{"compound": "antimony", "space_group": "R-3m, rhombohedral", "system": "dilute Si impurity", "method": "ML-r2SCAN+rVV10", "heat of solution from its element [eV]": 0.7}